Surrogate-model predictions

We ran surrogate r²SCAN+rVV10 on a film of YSF(10-10) on SrHCl(001) and found that its interface separation energy is 0.22 J/m².
We ran surrogate r²SCAN+rVV10 on a film of monoclinic MoO2(100) on AuSn4(001) and found that its interface separation energy is 0.75 J/m².
We ran surrogate r²SCAN+rVV10 on a film of InBi(001) on Ta4N5(100) and found that its interface separation energy is 1.31 J/m².
We ran surrogate r²SCAN+rVV10 on a film of YZn(111) on Ca4As2O(101) (remark: this method failed a lab check: work of separation) and found that its interface separation energy is 1.43 J/m².